Machine-learning estimates, not calculations

- NdB6(111)/hexagonal NbN(10-10): ML-r²SCAN+rVV10 interfacial work of separation 1.79 J m-2
- Pnma YScO3(001) on Fm-3m Rb2Se(110): ML-r²SCAN+rVV10 interfacial work of separation 0.88 J m-2
- SrAs(10-10)/AgScO2(0001): ML-r²SCAN+rVV10 interfacial work of separation 2.13 J m-2
- P-4m2 InGaAs2(112) [zincblende (110)] on Pnnm RuAs2(010): ML-r²SCAN+rVV10 interfacial work of separation 0.91 J m-2